## BaSi6/6H-SiC(000-1)
ML-r2SCAN with HSE06 band edges results
remark: this method failed a lab check
n-type Schottky barrier height: 1.28 eV

## non-crystalline P10Si13Ta77
ML-r2SCAN results
remark: a learned potential made the glass
formation energy: -0.24 eV atom⁻¹